# Output of a DFT surrogate for known or invented materials (not first-principles results)

According to ML-DFT (r2SCAN), amorphous K2O-doped WO3 (18.3 mol% K2O) (remark: a learned potential made the glass) has an ε(0) of 9.